Learned estimates of DFT results for real and hypothetical materials (not first-principles results)

TiHf3 in Immm
functional: ML-r²SCAN
electron-phonon resistivity at 300 K: 44.2 μΩ-cm

LaMg3Al10Fe2Pt3 in Cmcm, no. 63
functional: ML-r²SCAN
electron-phonon resistivity at 300 K: 35.9 μΩ-cm

nickel ditelluride in P-3m1, no. 164
functional: ML-PBEsol + spin-orbit coupling
electron-phonon resistivity at 300 K: 20.6 μΩ-cm

Fe3Ni3GeB2 in Fmm2
functional: ML-r²SCAN
electron-phonon resistivity at 300 K: 44.2 μΩ-cm

Sr2AgGa3 in P-1, no. 2
functional: ML-r²SCAN
electron-phonon resistivity at 300 K: 54 μΩ-cm

MnPdSi in Pnma, no. 62
functional: ML-PBEsol
electron-phonon resistivity at 300 K: 34.7 μΩ-cm

Zr7Te12 in P-6m2, no. 187
functional: ML-PBEsol
electron-phonon resistivity at 300 K: 136 μΩ-cm

Hf3S in Pm-3n, no. 223
functional: ML-PBEsol + spin-orbit coupling
electron-phonon resistivity at 300 K: 68 μΩ-cm

Y3AuN in Pm-3m, no. 221
functional: ML-r²SCAN
electron-phonon resistivity at 300 K: 59 μΩ-cm

Y7TiFe3Sn in Pm
functional: ML-PBEsol + spin-orbit coupling
electron-phonon resistivity at 300 K: 196 μΩ-cm

Mg2Sc10In9Au3 in P4/nmm, no. 129
functional: ML-r²SCAN
electron-phonon resistivity at 300 K: 47 μΩ-cm

Zn2Fe3Co3CuIr3 in P-62m, no. 189
functional: ML-r²SCAN
electron-phonon resistivity at 300 K: 23.9 μΩ-cm

Dy2Cu2Sn in C2/m, no. 12
functional: ML-r²SCAN
electron-phonon resistivity at 300 K: 65 μΩ-cm

Co2NbGa in Fm-3m, no. 225
functional: ML-PBEsol
electron-phonon resistivity at 300 K: 38.6 μΩ-cm

CuZnSe2 in P3m1, no. 156
functional: ML-r²SCAN
electron-phonon resistivity at 300 K: 40.0 μΩ-cm

Cu17Al12 in I-43m, no. 217
functional: ML-r²SCAN
electron-phonon resistivity at 300 K: 12.8 μΩ-cm